Estimates, from a fitted model

# ML-estimated CTE [10⁻⁶/K]; ML-estimated bulk modulus [GPa]; ML-estimated heat conductivity [W/mK]; ML-estimated Debye characteristic temperature [K]; ML-estimated melting point [K]
Al2Mn = 15.3 100 18.9 527 1425
Fe2CaSr3H12 = 15.6 55 2.61 450 1257
Pt8BeCe4 = 11.5 130 4.83 202 1815
Nb2CSe = 8.8 190 20.3 403 2275
OsSn = 8.0 150 13.8 257 1875
Te3B2 = 14.4 23 6.7 188 883
Ca3AsZn2 (P-62m) = 20.1 39 20.6 294 1165
Ga0.9B0.1N = 4.7 210 18.2 648 1989
Hf0.7Ti0.3C0.94 = 7.7 240 32.7 611 3720
W3GaCeO12 = 5.1 90 2.26 336 1440
HGaZr2O6 = 7.6 170 3.55 541 1725
Ti0.04Zr0.96B2 (P6/mmm) = 6.3 240 111 934 3435
Mg0.4Zn0.6Ag0.95Sb = 19.1 58 5.3 200 917
CaPr2Se4 = 13.6 62 1.23 235 1809
Cd2Ge = 18.5 59 12.1 231 711
LiP4ClO6 = 23.5 19 3.20 315 627